Within ML-r2SCAN+rVV10, (SiO2)0.48(SnO2)0.39(ZnO)0.13 glass (remark: a learned potential made the glass) is found to have a density of 4.2 g/cm3.

Within ML-r2SCAN+rVV10, (B2O3)0.724(SiO2)0.276 glass (remark: a learned potential made the glass) is found to have a density of 2.0 g/cm3.

Within ML-r2SCAN+rVV10, amorphous In74Ga18W8 oxide (remark: a learned potential made the glass) is found to have a density of 6.7 g/cm3.

(ZnO)0.328(SnO2)0.339(K2O)0.13(ZrO2)0.203 glass was studied in ML-r2SCAN+rVV10 (remark: a learned potential made the glass), where its density equals 5.3 g/cm3.